Estimates, from a fitted model

For each compound: ML-estimated Vickers hardness [GPa]; ML-estimated atomic volume [Å³ per atom]; ML-estimated thermal conductivity k [W/(m K)]; ML-estimated bulk modulus [gigapascals]
N0.98C0.02H3SO3, 0.73, 9.9, 1.4, 18.4
Zn3Pb2S2, 1.17, 23, 7.6, 51
Nb7Ni6, 10.2, 14.4, 14, 208
Mg2O, 4.07, 12.9, 59, 85
TeCuCoPdFe, 2.96, 15.3, 10, 99
AlNbP, 7.0, 15.7, 9, 152
Mg0.9Hg0.1S, 2.01, 18.4, 2.0, 72